Ba1 Na1 Re1 S6 Ta1(10-10) surface in P6₃mc was studied in ML-r2SCAN, where its IP equals 4.49 eV.
Within ML-r2SCAN, O1 Rb3 Se3 V1(101) surface in Pnma is found to have an IP of 4.23 eV.
Ba1 N2 Zn2(01-11) surface in P-3m1 was studied in ML-r2SCAN, where its IP equals 2.55 eV.
Within ML-r2SCAN, the (101) surface of C3H9N9O2 in P21 is found to have an IP of 6.48 eV.